Properties predicted by machine learning for real and hypothetical materials (not first-principles results):

[ML-r2SCAN+rVV10 with HSE06 band edges] Fm-3m Cu(100) on P-3m1 CaCd2P2(0001) (remark: this method failed a lab check): electron barrier = 0.82 eV